A fitted model's guesses for materials that may not exist (not calculations).

ML-r2SCAN+rVV10 run on ML antimonene on a NiAl (110) electrode finished: work of separation without relaxation = 1.1 J/m²
ML-r²SCAN run on amorphous SiO2/HfO2 with an oxide layer of 75% Dy and 25% Li (remark: a learned potential made the glass; this method failed a lab check; the HfO2 is largely crystalline) finished: Vt shift = -0.57 V